# Machine-learning estimates for materials that may not exist (not simulated directly)

We ran ML-r²SCAN on CeThS4 (I41/amd) and found that its m_n* parallel to the (001) plane is 18 m₀.

When Cs3RbAg2H6 (P-3m1) is calculated with ML-r2SCAN+rVV10, the m_n* parallel to the (001) plane is 0.8 m₀.

When Y2Mo3Se12 (P-42_1m) is calculated with ML-r²SCAN, the m_n* parallel to the (001) plane is 1.5 m₀.

When tungsten dinitride (P6_3/mmc) is calculated with ML-r²SCAN, the m_n* parallel to the (001) plane is 0.6 m₀.

We ran ML-r2SCAN+rVV10 on cesium tetrabromocuprate (P4/mmm) and found that its m_n* parallel to the (001) plane is 8 m₀.

We ran ML-r²SCAN on BaSeO4 (I41/amd) and found that its m_n* parallel to the (001) plane is 0.6 m₀.

When Mo3Te4Se2 (P3m1) is calculated with ML-r2SCAN+rVV10, the m_n* parallel to the (001) plane is 0.4 m₀.

When Nb2SeO4 (I-42m) is calculated with ML-r²SCAN, the m_n* parallel to the (001) plane is 0.8 m₀.